ML-estimated thermal conductivity κ of SrNaP at 300 K: 0.010 W/(cm K)
In0.16Ga0.84P possesses an ML-estimated thermal conductivity λ of 14.0 W/mK.
Key facts about La2C2O7
• ML-estimated thermal conductivity: 2.2 W/(m K)
In contrast, IF3 has an ML-estimated thermal conductivity k of 0.31 W/(m K).